Neural-network predictions for known or invented materials.

With ML-r2SCAN, we obtain for Ag8 Ca24 Ir1 Mg8 Rh3 [C2/m] a plasma frequency of 2.51 eV.
Calculations on C6 F6 Sr3 Ti1 [P-6m2] with ML-r2SCAN yield a plasma frequency of 2.66 eV.
Calculations on NbCrP3 (niobium chromium phosphide) [Cmcm] with ML-r2SCAN yield a plasma frequency of 2.26 eV.
With ML-r2SCAN, we obtain for ScPdSn intermetallic [F-43m] a plasma energy in r2SCAN of 4.40 eV.